Surrogate-model predictions

## Fm-3m ScSe(100) on Fm-3m GeTe(100)
ML-predicted r²SCAN+rVV10 results
remark: this method failed a lab check: work of separation
interfacial work of separation: 0.79 J/m^2

## Ga-terminated Ti₂GaC(0001)/Ga(010) interface
ML-predicted r²SCAN+rVV10 results
remark: this method has passed no lab check, and failed one on pairs that react
interfacial work of separation: 2.13 J/m^2

## C2/c MgGeO3(11-1) on Fm-3m HgF2(111)
ML-predicted r²SCAN+rVV10 results
interfacial work of separation: 1.29 J/m^2

## Nb₃Te(111)/ZnSb(001)
ML-predicted r²SCAN+rVV10 results
remark: this method failed a lab check: work of separation
interfacial work of separation: 2.44 J/m^2

## Ir₄Si₅(001)/PtGe(011)
ML-predicted r²SCAN+rVV10 results
interfacial work of separation: 2.92 J/m^2

## BaPd(111)/Pr₂O₂Se(011̄1)
ML-predicted r²SCAN+rVV10 results
remark: this method failed a lab check: work of separation
interfacial work of separation: 0.82 J/m^2

## W₂C(111)/ZrC(100)
ML-predicted r²SCAN+rVV10 results
interfacial work of separation: 3.45 J/m^2

## Ti₂AlN(0001)/YI₃(0001)
ML-predicted r²SCAN+rVV10 results
remark: this method failed a lab check: work of separation
interfacial work of separation: 0.71 J/m^2